Estimated by a model fitted to DFT

| compound | method | remark | work of interfacial separation [J/m2] |
|---|---|---|---|
| TaS2(0001) grown on PbS(111) | ML-estimated r2SCAN+rVV10 | this method failed a lab check: work of separation | 0.4 |